The numbers that follow are not calculations or measurements: all are machine-learned estimates of what the specified method would give. Some random noise has been added.

Going by estimated r²SCAN+rVV10, the relaxed work of adhesion for NiAl(110) on NiSi<sub>2</sub>(110) with 12.7 atoms/nm² of fluorine between them (remark: this method has passed no lab check, and failed one on pairs that react) should be 0.3 J/m^2.
Within estimated r²SCAN, the work of separation (relaxed separated slabs minus the joined interface, per unit area, with the impurity on its preferred side) for W(110)/IrO<sub>2</sub>(100) with hydrogen at 0.83 monolayer coverage between film and substrate (remark: not checked against measurements) comes to about 2.65 J/m^2.
Our estimated r²SCAN estimate of the relaxed film-substrate work of separation for Os(0001) in contact with CaF<sub>2</sub>(111) across an interface containing nitrogen impurities at 9.0e14 cm⁻² (remark: not checked against measurements) is 0.1 J/m^2.
The estimated r²SCAN result for the work of separation (relaxed separated slabs minus the joined interface, per unit area, with the impurity on its preferred side) of an overlayer of Pb(111) on Hf-terminated HfB<sub>2</sub>(0001) with 3.9e14 atoms/cm² of sulfur at the buried interface (remark: not checked against measurements) is 0.8 J/m^2.
We report the estimated r²SCAN interfacial work of separation (both surfaces relaxed, impurity retained by the one that binds it more strongly) for Au(001) on Al-terminated Nb<sub>2</sub>AlC(0001) with titanium at 7.0 atoms per nm² between them (remark: not checked against measurements) as 2.4 J/m^2.
Within the estimated r²SCAN approximation, the relaxed separation work (lower of the values for leaving the impurity on the film or on the substrate) for a layer of Pb(001) on a substrate of TaN-terminated ε-TaN-type TaN(11-21) with 0.89 ML of oxygen sandwiched between them (remark: not checked against measurements) takes the value 0.42 J/m^2.
Based on estimated r²SCAN+rVV10, the relaxed film-substrate work of separation for polar orthorhombic hafnia-type HfO<sub>2</sub>(210) coated with Nb(110), with fluorine at a coverage of 0.87 ML at the boundary (remark: this method failed a lab check: a work of adhesion's change between two substrates) is estimated at 1.1 J/m^2.
The estimated r²SCAN data give the work of adhesion (energy per area to part the interface into relaxed surfaces, leaving the impurity where the energy is lower) for MgTiO<sub>3</sub>(10-14) covered first with a sheet density of 1.0e15 hydrogen atoms per cm² and then with Sb(0001) (remark: not checked against measurements) as about 0.11 J/m^2.
Evaluating the work of separation (relaxed separated slabs minus the joined interface, per unit area, with the impurity on its preferred side) for the TiN(001)/α-cristobalite-type SiO<sub>2</sub>(001) boundary decorated with 1.0e15 nitrogen atoms per square centimetre (remark: this method failed a lab check: a work of adhesion's change between two substrates) with estimated r²SCAN+rVV10 gives 0.48 J/m^2.
This section concerns a layer of Sc(0001) on a substrate of MgAl<sub>2</sub>O<sub>4</sub>(001) with 2.3 chlorine atoms per square nanometre sandwiched between them (remark: this method failed a lab check: a work of adhesion's change between two substrates), whose relaxed work of separation (impurity left on the energetically preferred surface) in estimated r²SCAN+rVV10 is 0.8 J/m^2.
The estimated r²SCAN result for the work of separation (relaxed separated slabs minus the joined interface, per unit area, with the impurity on its preferred side) of W(110) on HfC(001) with 7.0 atoms/nm² of sulfur trapped beneath the film (remark: not checked against measurements) is about 0.5 J/m^2.
For the Ir(001)-on-ZrSiO<sub>4</sub>(100) interface carrying hydrogen at 1/4 monolayer coverage (remark: not checked against measurements), the work of adhesion (energy per area to part the interface into relaxed surfaces, leaving the impurity where the energy is lower) expected from estimated r²SCAN is 0.3 J/m^2.
The estimated r²SCAN+rVV10 value of the impurity-modified work of separation for the TiAl(101)/tetragonal zirconia-type HfO<sub>2</sub>(001) junction incorporating 2.6 atoms/nm² of chromium (remark: this method failed a lab check: a work of adhesion's change between two substrates) is about 1.56 J/m^2.
Property: relaxed separation work; system: the Ca(001)/WC-terminated W<sub>2</sub>C(110) junction incorporating sulfur at a coverage of 1.25 ML (remark: this method has passed no lab check, and failed one on pairs that react); estimated r²SCAN+rVV10 value: about 1.7 J/m^2.
With the estimated r²SCAN+rVV10 functional, the relaxed interfacial work of separation for In(101) on TaSi<sub>2</sub>(11-21) with carbon at an areal density of 10.4 nm^-2 trapped beneath the film (remark: this method has passed no lab check, and failed one on pairs that react) works out to about 1.5 J/m^2.
At the estimated r²SCAN level, the relaxed work of separation for a film of Mo(110) on TaN-terminated Ta<sub>2</sub>N(10-11) with oxygen impurities at 1.1e15 cm⁻² at the interface (remark: not checked against measurements) is 1.8 J/m^2.
System: Cu(111) on B-terminated TaB<sub>2</sub>(0001) with hydrogen at a coverage of 0.31 ML between them (remark: not checked against measurements); functional: estimated r²SCAN; work of separation (relaxed, with the impurity staying on whichever surface gives the lower energy): 1.5 J/m^2.
